Estimates from a network trained on simulations for known or invented materials (not simulated directly).

## monoclinic La3Pd4Sn7 (C2/m)
ML-r²SCAN results
C13: 59 GPa

## hexagonal V3Pt3CuGe2 (P-62m)
ML-r²SCAN results
reflectance at the local minimum of the reflection spectrum: 49 %